Estimates for ideal, clean interfaces

At the ML-r2SCAN+rVV10 level, the Pt2Ge3(100)/Ti2InN(10-10) interface shows a work of separation of 2.17 J/m2.
At the ML-r2SCAN+rVV10 level, the TiSi2(001) (Fddd)/MoSi2(101) interface shows a work of separation of 3.25 J/m2.